Estimated by a model fitted to DFT

Compound  Method  Remark  Work of separation [J/m²]
trigonal Mg4Ta2O9(0001)/hexagonal BeO(0001)A  surrogate r2SCAN+rVV10  -  2.66
R-3m PtCoO2(0001) on Pnma Nb2C(100)  surrogate r2SCAN+rVV10  -  5.38
interface between La(001) and HfSi(111)  surrogate r2SCAN+rVV10  this method has passed no lab check, and failed one on pairs that react  2.35
tetragonal In(101)/rhombohedral MgPSe3(0001)  surrogate r2SCAN+rVV10  this method failed a lab check: work of separation  0.35
In(101) on N-ended Ti3AlN(111) (antiperovskite structure)  surrogate r2SCAN+rVV10  this method has passed no lab check, and failed one on pairs that react  1.52
rhombohedral RbTbSe2(10-14)/rhombohedral BaTiF6(11-20)  surrogate r2SCAN+rVV10  -  0.38
orthorhombic Nb5B6(010)/monoclinic Lu2SiO5(10-1)  surrogate r2SCAN+rVV10  this method failed a lab check: work of separation  1.93
orthorhombic Cu2SnTe3(010)/cubic TiRu(100)  surrogate r2SCAN+rVV10  -  2.63
tetragonal Mo3B2(201)/hexagonal VB2(10-12)  surrogate r2SCAN+rVV10  -  5
P63/mmc Zr(0001) on P-421m AgYTe2(101)  surrogate r2SCAN+rVV10  this method failed a lab check: work of separation  1.94
tetragonal CoPt(100)/trigonal Ta2N(10-10)  surrogate r2SCAN+rVV10  -  4.48
Cr(110) on ZrSi(210) (FeB structure)  surrogate r2SCAN+rVV10  this method has passed no lab check, and failed one on pairs that react  3.41
rhombohedral RbErO2(10-14)/monoclinic PbTi3O7(100)  surrogate r2SCAN+rVV10  -  0.96
cubic YRh2(100)/cubic NaCl(100)  surrogate r2SCAN+rVV10  this method failed a lab check: work of separation  0.64
TaN(10-10) [P-62m]/orthorhombic CrB(021)  surrogate r2SCAN+rVV10  -  5.32
cubic Gd2Ti2O7(100)/orthorhombic Sr3SiO(010)  surrogate r2SCAN+rVV10  -  2.17
cubic Pt(100)/orthorhombic OsSb2(010)  surrogate r2SCAN+rVV10  this method failed a lab check: work of separation  3.05
trigonal Ti2O(0001)/cubic Li(100)  surrogate r2SCAN+rVV10  -  2.81
cubic KBr(100)/monoclinic Y2SiO5(10-1)  surrogate r2SCAN+rVV10  -  0.75
HfO2(010) [Pbca]/tetragonal Ba2ZrS4(001)  surrogate r2SCAN+rVV10  -  1.16
cubic ThN(111)/tetragonal TiH2(112)  surrogate r2SCAN+rVV10  -  2.4
cubic Fe4N(110)/cubic Gd2O3(110)  surrogate r2SCAN+rVV10  this method failed a lab check: work of separation  2.52
orthorhombic CuSe2(010)/cubic Pt(111)  surrogate r2SCAN+rVV10  -  1.86
rhombohedral NaTmS2(10-14)/orthorhombic NaMgF3(101)  surrogate r2SCAN+rVV10  -  1.05
cubic Pt(100)/cubic PdSb2(100)  surrogate r2SCAN+rVV10  -  2.97
C2/c SrAl4O7(100) on Fdd2 PdF4(010)  surrogate r2SCAN+rVV10  -  1.68
cubic NdHg(110)/tetragonal CoPt(001)  surrogate r2SCAN+rVV10  -  3.52
cubic PbSe(100)/orthorhombic Ba2In2O5(100)  surrogate r2SCAN+rVV10  -  1.15
cubic AuZn(110)/tetragonal Ga2AsP(100) [zincblende (110)]  surrogate r2SCAN+rVV10  this method failed a lab check: work of separation  1.43
orthorhombic Pd7Se4(010)/hexagonal ZrTe(10-11)  surrogate r2SCAN+rVV10  -  2.93
cubic MgAu(110)/cubic RuAl(111)  surrogate r2SCAN+rVV10  -  2.97
cubic TbZn(100)/orthorhombic Ba3GeO(010)  surrogate r2SCAN+rVV10  this method failed a lab check: work of separation  1.38